Machine-learning estimates, not calculations

| formula | functional | remark | work of separation [J/m²] |
|---|---|---|---|
| Ru(10-11) grown on Rh(100) | surrogate r2SCAN+rVV10 | - | 5.43 |
| V(110) on LiCl(110) (rock salt structure) | surrogate r2SCAN+rVV10 | this method failed a lab check: a work of adhesion's change between two substrates | 0.79 |
| ZnSe2(110) grown on Ar(110) | surrogate r2SCAN+rVV10 | - | 0.17 |
| WC(10-11) grown on Nd2O2Se(01-11) | surrogate r2SCAN+rVV10 | this method failed a lab check: work of separation | 2.01 |
| P63/mmc Nb2AlC(0001) on Pnma PtSi(101) | surrogate r2SCAN+rVV10 | - | 4.45 |
| DyH2(110) grown on YRh2(100) | surrogate r2SCAN+rVV10 | - | 2.61 |
| R-3m Ge4As2Te7(0001) on P-3m1 ZrS2(0001) | surrogate r2SCAN+rVV10 | - | 0.28 |
| Fm-3m Pt(111) on Cmc21 Si2N2O(100) | surrogate r2SCAN+rVV10 | this method failed a lab check: work of separation | 2.38 |
| Mg(0001) bonded to diamond-type C(110) | surrogate r2SCAN+rVV10 | this method failed its lab check | 2.89 |
| Ta(110) bonded to NiSi2(111) | surrogate r2SCAN+rVV10 | this method has passed no lab check, and failed one on pairs that react | 3.84 |
| TaGe2(0001) grown on PdCu3(111) | surrogate r2SCAN+rVV10 | - | 3.3 |
| Fddd TiGe2(010) on Pm-3m PdCu3(111) | surrogate r2SCAN+rVV10 | - | 2.81 |
| Mg(0001) grown on PrScO3(001) | surrogate r2SCAN+rVV10 | this method failed a lab check: work of separation | 1 |
| C2/m TaTe2(20-1) on Pm-3m TiRe(111) | surrogate r2SCAN+rVV10 | - | 2.1 |
| TiRe(100) grown on LaPb3(100) | surrogate r2SCAN+rVV10 | - | 2.83 |
| C2/c Nb2O5(100) on R-3 MgTiO3(01-12) | surrogate r2SCAN+rVV10 | - | 2.44 |
| LuMg(110) grown on LaCu2(0001) | surrogate r2SCAN+rVV10 | - | 2.8 |
| P63/mmc Os(0001) on Pmmn CuTe(001) | surrogate r2SCAN+rVV10 | - | 1.6 |
| P63mc MoN(10-10) on Fdd2 Sr3As4(110) | surrogate r2SCAN+rVV10 | this method failed a lab check: work of separation | 1.46 |
| ZrGeTe4(010) grown on CuAlSe2(110) | surrogate r2SCAN+rVV10 | - | 0.33 |
| P-6m2 MoP(10-11) on Fm-3m PbSe(110) | surrogate r2SCAN+rVV10 | this method failed a lab check: work of separation | 1.65 |
| Ir2Si(100) grown on HfGe2(010) | surrogate r2SCAN+rVV10 | - | 4.82 |
| Nb5B6(010) grown on ScB2(0001) | surrogate r2SCAN+rVV10 | - | 5.81 |
| TbZn(110) grown on ZrRh3(110) | surrogate r2SCAN+rVV10 | - | 4 |